Estimates, from a fitted model

Columns: ML-estimated band gap E_g [electron-volts]; ML-estimated formation enthalpy [eV per atom]
Li2GaInTe4 is 1.82 -0.70
RbBrSe0.45O2.55 is 4.16 -1.0
Cs4Hg0.25Eu0.75Se4HO0.5 is 1.42 -1.3
Nd2FeCrO6 is 1.88 -3.0
Zn0.9Al0.1P0.18O0.82 is 2.70 -1.7
Eu3Mn3Ag2Ge2O14 is 2.07 -2.3
Cu2ZnSn0.89Ge0.11S4 is 1.55 -0.59
lutetium cadmium oxide Lu2CdO4 is 4.03 -3.1